# Surrogate-model predictions for materials that may not exist (not simulated directly)

NbSe4Tl3 (R-3m, #166) (T/K = 300) was studied in ML-DFT (r2SCAN), where its isotope-pure lattice thermal conductivity (LTC) equals 0.37 W m⁻¹ K⁻¹.
Within ML-DFT (r2SCAN), a HgNiPt4(331) slab (F-43m, #216) is found to have a surface formation energy of 1.41 J/m2.
GeHfNd2O16Te3 (P21, #4) was studied in ML-hybrid DFT (HSE06) (remark: 4f levels left out), where its predicted E_gap equals 4.23 eV.
F on O's site in YAl3(BO3)4 (R32) (in the growth that favours it most) was studied in ML-r²SCAN with HSE06 band edges (remark: further charges may be stable), where its formation energy ΔEf with the Fermi level at the center of the bandgap equals 0.89 eV.
an O32Pb2Si15(001) slab (P1, #1) was studied in ML-DFT (r2SCAN), where its surface formation energy equals 1.08 J/m2.
Within ML-hybrid DFT (HSE06), interstitial Sc in MgSc2ZrO6 (Ibca) (remark: further charges may be stable) is found to have a (+/0) charge transition level above the VBM of 5.01 eV.
A F_Te center in Cu6NbTe8V (P-42m, #111) was studied in ML-hybrid DFT (HSE06) (remark: further charges may be stable), where its acceptor ionization energy (0/-) equals 0.81 eV.
Mg3HfCo8 (P3m1) was studied in ML-DFT (r2SCAN), where its free-carrier plasma frequency equals 3.92 eV.
Within ML-DFT (r2SCAN), As2CaSrZn (Cmc21, #36) (T/K = 300) is found to have an isotope-pure lattice thermal conductivity (LTC) of 2.30 W m⁻¹ K⁻¹.
Within ML-DFT (r2SCAN), a Na2PdSn(110) slab (F-43m, #216) is found to have a surface formation energy of 0.51 J/m2.
Pm-3m CsHgF3(100) on P-62m Pd2Si(10-10) was studied in ML-r²SCAN+rVV10 (remark: this method failed a lab check), where its ideal work of separation equals 2.16 J/m2.
Ta6In6Ga5Sn (C2/m) was studied in ML-DFT (r2SCAN), where its free-carrier plasma frequency equals 2.61 eV.
FGdS (P4/nmm, #129) (T/K = 300) was studied in ML-DFT (r2SCAN), where its isotope-pure lattice thermal conductivity (LTC) equals 5.1 W m⁻¹ K⁻¹.
Within ML-r²SCAN+rVV10 with HSE06 band edges, Ru(10-10)/1L-arsenene (remark: this method failed a lab check) is found to have a Schottky barrier Φn of 0.96 eV.
Within ML-rev-vdW-DF2, CaHfN3Sc (P3112, #151) is found to have a predicted E_gap of 0.46 eV.
The (10-1) surface of LiNiSn (P21/m) was studied in ML-RPBE, where its hydrogen adsorption energy calculated with the RPBE functional equals -0.34 eV.
Within ML-DFT (r2SCAN), C2Pu2Si7 (P-3, #147) is found to have a predicted E_gap of 0.00 eV.
Within ML-DFT (r2SCAN), CuGe2O8Y2 (Cm, #8) is found to have a formation energy per atom of -2.49 eV/atom.
Within ML-r²SCAN with HSE06 band edges, SrGe on top of GaN(10-10) (remark: this method failed a lab check) is found to have a Schottky barrier Φn of 0.85 eV.
Within ML-DFT (r2SCAN), BaGaHSn (R3m, #160) is found to have a me* of 0.153 m_e.
an InO9P3(010) slab (Cc, #9) was studied in ML-DFT (r2SCAN), where its ionization potential (IP) equals 7.96 eV.
Within ML-r²SCAN+rVV10, SeTeTi (Imm2, #44) is found to have a free-carrier plasma frequency of 1.84 eV.
monolayer PtS2 on Au(110) was studied in ML-r²SCAN+rVV10 with HSE06 band edges (remark: this method failed a lab check), where its Schottky barrier Φn equals 0.84 eV.
The In–Ti exchange defect in InTi3 (Pm-3n, #223) (charge: 0) was studied in ML-DFT (r2SCAN), where its energy cost of swapping two nearby atoms equals 1.25 eV.